Compound & Method & Remark & Work of separation [J/m^2] \\
\hline
Pd(111) on Na2O(111) (antifluorite structure) & ML-r2SCAN+rVV10 & this method failed a lab check & 0.7 \\